Estimates from a network trained on simulations for known or invented materials.

Calculations on the (110) ScInO₃ surface in Pbam with ML-r2SCAN yield a surface formation energy of 1.3 J/m².